Learned estimates of DFT results for materials that may not exist (not first-principles results):

When Cu6Cd3MnLi6O13 (P-1) is calculated with ML-r2SCAN+U, the vibrational free energy at 298 K is 31 meV atom⁻¹.

When NiCuZnMgI8O24 (P1) is calculated with ML-r2SCAN, the vibrational free energy at 298 K is 28 meV atom⁻¹.

We ran ML-r2SCAN on Sn2Cd2AsP3 (C2) and found that its vibrational free energy at 298 K is -23 meV atom⁻¹.

When DySnSbO6 (P312) is calculated with ML-r2SCAN, the vibrational free energy at 298 K is 43 meV atom⁻¹.

We ran ML-r2SCAN on PdLa2MgO6 (P21/c) and found that its vibrational free energy at 298 K is 32 meV atom⁻¹.

We ran ML-r2SCAN on Cr9Sr6O2S22 (R-3) and found that its vibrational free energy at 298 K is -6 meV atom⁻¹.

When MgMo2O6 (Pmn21) is calculated with ML-r2SCAN+U, the vibrational free energy at 298 K is 48 meV atom⁻¹.

We ran ML-r2SCAN on K2HfP2O8 (P-3) and found that its vibrational free energy at 298 K is 47 meV atom⁻¹.